crystal	symmetry	system	method	defect formation enthalpy ΔH$_{f}$ [eV]
SrSi4O9	P321	neutral Sr vacancy, Sr-rich	ML-r2SCAN	11.6